Predictions of a model fitted to DFT.

ML-RPBE predicts that an AuZnGa2(111) slab (space group P4/mmm) has an O adsorption energy (RPBE) of 0.23 eV.

ML-RPBE predicts that a Ho6Ni2Sn(011) slab (space group Immm) has a H adsorption energy (RPBE) of -0.90 eV.

an ML model of the study of adsorption in HSE06+D4 (starting from r²SCAN's structures) predicts that the (11-20) surface of HfIn7SiPd4C5 (space group P-6m2) has an OH adsorption energy (HSE06+D4) of -1.09 eV.

ML-r2SCAN meta-GGA predicts that a NiTiO3(001) slab (space group P2_1/c) has a H adsorption energy (r2SCAN) of 0.12 eV.

ML-r2SCAN meta-GGA gives a BaSiC3(20-21) slab (space group P6/mmm) an O adsorption energy (r2SCAN) of -1.32 eV.

ML-BEEF-vdW, on RPBE's structures gives an InAl3Sb4(102) slab (space group I-42m) an E_ads(O) from BEEF-vdW of -0.34 eV.

an ML model of the study of adsorption in HSE06 (starting from r²SCAN's structures) gives a Nb3Ti2Sn3(10-10) slab (space group P6_3/mcm) a HSE06 adsorption energy of N of -2.45 eV.

an ML model of the study of adsorption in HSE06 (starting from r²SCAN's structures) predicts that the (010) surface of Ni2CrB2 (space group Cmmm) has a HSE06 adsorption energy of H of -0.54 eV.

an ML model of the study of adsorption in HSE06 (starting from r²SCAN+rVV10's structures) predicts that the (101) surface of MgZnSnGaSbO8 (space group P21) has an energy of adsorption of CO from the Heyd–Scuseria–Ernzerhof (HSE06) functional of -0.70 eV.

an ML model of the study of adsorption in HSE06+D4 (starting from r²SCAN+rVV10's structures) predicts that a Np3As4(101) slab (space group I4mm) has an O adsorption energy (HSE06+D4) of -1.31 eV.

an ML model of the study of adsorption in HSE06+D4 (starting from r²SCAN's structures) predicts that a TiZr3(0001) slab (space group P6_3/mmc) has an OH adsorption energy (HSE06+D4) of -2.76 eV.

ML-RPBE gives the (01-18) surface of AlTa4S8 (space group R3m) a N adsorption energy (RPBE) of -0.10 eV.

an ML model of the study of adsorption in HSE06 (starting from r²SCAN's structures) predicts that a C10H26O6P2Sn(100) slab (space group P-1) has a HSE06 adsorption energy of H of 1.14 eV.

ML-RPBE predicts that a Hf3B(130) slab (space group Cmcm) has a RPBE Ead(CO) of -3.05 eV.

ML-RPBE predicts that a K2ZnSr4(112) slab (space group P-4m2) has a H adsorption energy (RPBE) of -0.44 eV.

ML-RPBE predicts that a C4H13GaN2(1-11) slab (space group P-1) has a C adsorption energy (RPBE) of 4.71 eV.

ML-RPBE predicts that a Mo3Se2S2(101) slab (space group C2/m) has a RPBE Ead(OH) of 0.23 eV.

ML-RPBE predicts that an YInGe(023) slab (space group Cmcm) has a RPBE Ead(OH) of -1.22 eV.

ML-RPBE gives a Cu4Te2BrCl(001) slab (space group I-42m) a RPBE Ead(OH) of 1.02 eV.

ML-BEEF-vdW, on RPBE's structures predicts that a Ca3MgNi4(01-15) slab (space group R-3m) has an E_ads(Cl) from BEEF-vdW of -2.60 eV.

ML-RPBE gives a Pd2Te3(0001) slab (space group R-3m) a S adsorption energy (RPBE) of 0.88 eV.

ML-RPBE predicts that the (41-50) surface of Hf4Co5Ir9 (space group P6/m) has a RPBE Ead(OOH) of 2.31 eV.

ML-RPBE gives a Hf3BN2(010) slab (space group Immm) a N adsorption energy (RPBE) of -0.95 eV.

ML-r2SCAN meta-GGA predicts that a PmUSn3(010) slab (space group Pmmn) has an O adsorption energy (r2SCAN) of -1.83 eV.

an ML model of the study of adsorption in HSE06+D4 (starting from r²SCAN's structures) gives the (0001) surface of MgZrO3 (space group R-3) a N adsorption energy (HSE06+D4) of 3.06 eV.

ML-RPBE gives a SrNiBi3(131) slab (space group Cmmm) a H adsorption energy (RPBE) of 0.11 eV.

ML-RPBE gives a ZrMnIn6(10-10) slab (space group P6_3/mmc) a N adsorption energy (RPBE) of -0.40 eV.

ML-RPBE gives a PtSb(20-23) slab (space group P6_3/mmc) a RPBE Ead(OH) of 0.61 eV.

ML-RPBE gives a LiPdTe2(12-32) slab (space group R-3m) a H adsorption energy (RPBE) of 0.33 eV.

ML-RPBE predicts that a Tc4Os3Al(010) slab (space group Imm2) has a RPBE Ead(CO) of -1.77 eV.

ML-RPBE predicts that a Zr4AlSnC2(21-31) slab (space group P-6m2) has a RPBE Ead(CH3) of -0.16 eV.

ML-BEEF-vdW, on RPBE's structures gives a Hf2O3S(001) slab (space group P4/nmm) an E_ads(H) from BEEF-vdW of 1.14 eV.